| Formula | Theory | Remark | Result |
|---|---|---|---|
| amorphous In0.58Zn0.42O1.29 | ML-r²SCAN+rVV10 | a learned potential made the glass | mass density ρ_m 6.46 g/cm3 |
| TaRu/Si(111) Schottky junction | ML-r²SCAN with HSE06 band edges | this method failed a lab check | electron Schottky barrier 0.55 eV |